Estimates, from a fitted model

ML-estimated Debye temperature [kelvins]:
LiFeSb: 261
CrCuGe: 343
TaSiNi2 (Fm-3m): 272
Sr4Sb3: 194
Bi2SbPt: 157
TiAlIr: 310
Cs0.97K0.03O1.87: 138
LaCoSn3: 253
Tm2CoP3: 360
LaGa2Al2: 326
Ca2ZnCrIO7: 400
Ge7S16Mo (P-6m2): 232
PrB2Os2: 313
CaInP: 288
Sc21Ga7Fe8C12: 490
Er6MgSe2: 216